Compound & Theory & Valence offset (film less substrate) [eV] \\
\hline
YP (110) [F$\bar{4}$3m]/CuScO$_{2}$ (11$\bar{2}$0) [P6$_{3}$/mmc] interface & ML-r2SCAN+rVV10 with HSE06 band edges & 0.90 \\